Estimates for ideal, clean interfaces

Fm-3m Rb2Se(110) on P-4m2 AlInP2(100) [zincblende (110)] / ML-estimated r2SCAN+rVV10 / interfacial work of separation: 0.78 J/m²
B2 TbMg(100)/trigonal CaMg2N2(10-11) interface / ML-estimated r2SCAN+rVV10 (remark: this method failed a lab check: work of separation) / interfacial work of separation: 1.56 J/m²
P63/mmc Mg(10-11) on P-6m2 GaSe(0001) / ML-estimated r2SCAN+rVV10 (remark: this method failed a lab check: work of separation) / interfacial work of separation: 0.33 J/m²
tetragonal Ta2B(101)/orthorhombic Si2N2O(010) interface / ML-estimated r2SCAN+rVV10 (remark: this method failed a lab check: work of separation) / interfacial work of separation: 3.05 J/m²
cubic ScPt3(110)/Pu2C3-type Y2C3(110) interface / ML-estimated r2SCAN+rVV10 / interfacial work of separation: 3.79 J/m²
B27-TiB(001)/hexagonal Ti5Si3(10-10) interface / ML-estimated r2SCAN+rVV10 / interfacial work of separation: 4.72 J/m²
trigonal MgCl2(0001)/ε-ZnO2H2(010) interface / ML-estimated r2SCAN+rVV10 / interfacial work of separation: 0.22 J/m²
cubic FeNi3(100)/cubic K2SnCl6(100) interface / ML-estimated r2SCAN+rVV10 (remark: this method failed a lab check: work of separation) / interfacial work of separation: 0.45 J/m²
δ-Ni2Si(100)/trigonal CaI2(0001) interface / ML-estimated r2SCAN+rVV10 (remark: this method failed a lab check: work of separation) / interfacial work of separation: 0.5 J/m²
Pnma NiSi(111) on Fm-3m Pt(111) / ML-estimated r2SCAN+rVV10 / interfacial work of separation: 4.45 J/m²
cubic TiRu(100)/tetragonal Ti4O5(001) interface / ML-estimated r2SCAN+rVV10 / interfacial work of separation: 3.48 J/m²
Cmcm YSi(111) on Fm-3m Li2Se(110) / ML-estimated r2SCAN+rVV10 (remark: this method failed a lab check: work of separation) / interfacial work of separation: 0.65 J/m²
Im-3m Na(100) on I4/mmm BaO2(110) / ML-estimated r2SCAN+rVV10 (remark: this method failed a lab check: work of separation) / interfacial work of separation: 0.44 J/m²
cubic Mo3Ga(110)/tetragonal V8N(100) interface / ML-estimated r2SCAN+rVV10 / interfacial work of separation: 5.72 J/m²
bcc W(111)/rhombohedral RbYS2(10-11) interface / ML-estimated r2SCAN+rVV10 (remark: this method failed a lab check: work of separation) / interfacial work of separation: 1.02 J/m²
Fm-3m YB12(111) on Pm-3m Cu3Au(111) / ML-estimated r2SCAN+rVV10 / interfacial work of separation: 3.76 J/m²
hexagonal NbN(10-10)/trirutile MgSb2O6(100) interface / ML-estimated r2SCAN+rVV10 (remark: this method failed a lab check: work of separation) / interfacial work of separation: 1.36 J/m²
cubic ZrRh3(100)/cubic PbSe(100) interface / ML-estimated r2SCAN+rVV10 (remark: this method failed a lab check: work of separation) / interfacial work of separation: 2.3 J/m²
α-V2C(110)/cubic FeNi3(110) interface / ML-estimated r2SCAN+rVV10 / interfacial work of separation: 5.73 J/m²
hexagonal Hf5Ge3(10-10)/cubic Ge(100) interface / ML-estimated r2SCAN+rVV10 (remark: this method failed a lab check: work of separation) / interfacial work of separation: 2.57 J/m²
Fd-3m ZrW2(100) on I41/a SrZnF4(001) / ML-estimated r2SCAN+rVV10 (remark: this method failed a lab check: work of separation) / interfacial work of separation: 1.9 J/m²
hexagonal CdSe(11-20)/scheelite CaWO4(112) interface / ML-estimated r2SCAN+rVV10 / interfacial work of separation: 0.6 J/m²
rhombohedral CuGaO2(01-12)/rhombohedral KDyS2(10-14) interface / ML-estimated r2SCAN+rVV10 / interfacial work of separation: 0.75 J/m²
tetragonal TaP(001)/hexagonal Ti5Si3(10-10) interface / ML-estimated r2SCAN+rVV10 / interfacial work of separation: 4.6 J/m²
orthorhombic Ta3S2(010)/cubic NaCl(100) interface / ML-estimated r2SCAN+rVV10 (remark: this method failed a lab check: work of separation) / interfacial work of separation: 0.21 J/m²
cubic YZn(100)/cubic YH2(110) interface / ML-estimated r2SCAN+rVV10 / interfacial work of separation: 1.98 J/m²
hexagonal Dy(10-10)/tetragonal FePt(001) interface / ML-estimated r2SCAN+rVV10 / interfacial work of separation: 3.8 J/m²
I41md NbP(001) on Fm-3m Co2FeAl(100) / ML-estimated r2SCAN+rVV10 / interfacial work of separation: 4.39 J/m²
cubic LaNi2(110)/cubic CoSi(110) interface / ML-estimated r2SCAN+rVV10 / interfacial work of separation: 3.26 J/m²
tetragonal Sn(110)/orthorhombic Sc2S3(001) interface / ML-estimated r2SCAN+rVV10 (remark: this method failed a lab check: work of separation) / interfacial work of separation: 0.65 J/m²
hexagonal Ru(0001)/β-Mo2N(001) interface / ML-estimated r2SCAN+rVV10 / interfacial work of separation: 4.11 J/m²
cubic HfO2(110)/tetragonal Ga2AsP(100) [zincblende (110)] interface / ML-estimated r2SCAN+rVV10 / interfacial work of separation: 1.05 J/m²